Tb2Ba2K4Se6ClBr (space group Pm) by ML-r2SCAN → enthalpy of formation -2.1 eV atom⁻¹
NdRhO3(100) contacted by YGe3(021) by ML-r²SCAN+rVV10 with HSE06 band edges (remark: this method failed a lab check; 4f levels left out) → electron barrier height 0.8 eV
NaTaO3/CaSnO3 on Na0.5Ag0.5SbO3(001) by an ML model of a dielectric-dependent hybrid with spin–orbit coupling (remark: this method failed a lab check) → ΔEc (second layer relative to the first layer) 0.4 eV
Mn8Fe4Ge3 (space group P21/c) by ML-r2SCAN → bulk elastic modulus 102 GPa